Surrogate-model predictions (not first-principles results)

Within ML-r²SCAN, Ba8AgGe2 [C2/m] is found to have a stiffness matrix element C13 of 9 GPa.
Within ML-r²SCAN+rVV10, Ba5Ca2Mg2Sb2P8 [C2/c] is found to have a stiffness matrix element C13 of 27 GPa.
Zn6In5Si2Ir [No. 123] was studied in ML-r²SCAN, where its stiffness matrix element C13 equals 54 GPa.
CrRu4Ga2Al [No. 166] was studied in ML-r²SCAN, where its stiffness matrix element C13 equals 142 GPa.
Within ML-r²SCAN, RbFeIO6 [No. 149] is found to have a stiffness matrix element C13 of 20 GPa.
Ni3PdSc4 [No. 11] was studied in ML-r²SCAN, where its stiffness matrix element C13 equals 92 GPa.
Within ML-r²SCAN, La3Mg4 [I4/mmm] is found to have a stiffness matrix element C13 of 26 GPa.
AcBiO3 [No. 8] was studied in ML-r²SCAN, where its stiffness matrix element C13 equals 32 GPa.
CoMn3V2(PO4)6 [No. 1] was studied in ML-r²SCAN+U, where its stiffness matrix element C13 equals 102 GPa.
Within ML-r²SCAN, Li5Tm4Si4O16F [No. 82] is found to have a stiffness matrix element C13 of 82 GPa.
Y5RuAu4 [No. 123] was studied in ML-r²SCAN, where its stiffness matrix element C13 equals 76 GPa.
AlSiP3Ru4 [No. 156] was studied in ML-r²SCAN, where its stiffness matrix element C13 equals 144 GPa.
BiInAl2S6 [No. 15] was studied in ML-r²SCAN, where its stiffness matrix element C13 equals 44 GPa.
Within ML-r²SCAN, RhCo6Ga [No. 123] is found to have a stiffness matrix element C13 of 168 GPa.
Within ML-r²SCAN, Ta2RuS4I2O22 [No. 143] is found to have a stiffness matrix element C13 of 23 GPa.
Within ML-r²SCAN, U4NbGa20Ni12Pt [No. 194] is found to have a stiffness matrix element C13 of 86 GPa.
CaAu6Sb2 [No. 123] was studied in ML-r²SCAN, where its stiffness matrix element C13 equals 84 GPa.
Within ML-r²SCAN, Sr3Ag3Sb2P [No. 189] is found to have a stiffness matrix element C13 of 34 GPa.
Within ML-r²SCAN, Zn3Ni2P3 [No. 63] is found to have a stiffness matrix element C13 of 79 GPa.
Sr2Zn3O5 [No. 65] was studied in ML-r²SCAN, where its stiffness matrix element C13 equals 72 GPa.
Within ML-r²SCAN, La4Pd3Zn [No. 123] is found to have a stiffness matrix element C13 of 55 GPa.
Ba2ScGa2Hg8Ir [No. 150] was studied in ML-r²SCAN, where its stiffness matrix element C13 equals 39 GPa.
Ba3Al2In5Ga2Ni4 [No. 166] was studied in ML-r²SCAN, where its stiffness matrix element C13 equals 32 GPa.
Y8CoRh3 [No. 186] was studied in ML-r²SCAN, where its stiffness matrix element C13 equals 49 GPa.
Within ML-r²SCAN, Dy3Ni7Ga2 [No. 166] is found to have a stiffness matrix element C13 of 92 GPa.
Within ML-r²SCAN, Y2Zr2In3Si6Pd5 [No. 8] is found to have a stiffness matrix element C13 of 81 GPa.
LiPdO(VO4) [C2/c] was studied in ML-r²SCAN, where its stiffness matrix element C13 equals 60 GPa.
Sc4In2N3 [No. 164] was studied in ML-r²SCAN, where its stiffness matrix element C13 equals 51 GPa.
Sr2Ta2O7 [No. 12] was studied in ML-r²SCAN, where its stiffness matrix element C13 equals 67 GPa.
K3U4V4HO24 [No. 14] was studied in ML-r²SCAN, where its stiffness matrix element C13 equals 24 GPa.
Within ML-r²SCAN, Pt4AgSn5 [Cmcm] is found to have a stiffness matrix element C13 of 95 GPa.
Within ML-r²SCAN, Co6PdPtRh4 [No. 3] is found to have a stiffness matrix element C13 of 156 GPa.